# Properties predicted by machine learning for real and hypothetical materials (not simulated directly)

formula  space group  theory  imaginary part of the dielectric function at 633 nm
WAlRh6  P4/mmm  ML-r2SCAN  47.6
Cu15In  No. 187  ML-r2SCAN  8.7
La5Mg4Al  No. 12  ML-r2SCAN  21.2
La8Al9Ga27Co12  Imm2  ML-r2SCAN  25.7
LaAuGa5  No. 123  ML-r2SCAN  26.2
Sr4Co  No. 65  ML-r²SCAN+rVV10  9.2
K3Na3SrLaAu16  No. 216  ML-r2SCAN  9.2
CaRh4As3  No. 123  ML-r2SCAN  20.9
Mg6FeZn12  No. 148  ML-r2SCAN  28.4
Mo2Ni3Se8  No. 12  ML-r2SCAN  15.6
Ca3RuZn8  No. 156  ML-r2SCAN  24.8
La4Fe5Ni6Pd12Pt18  P-42m  ML-r2SCAN  26.1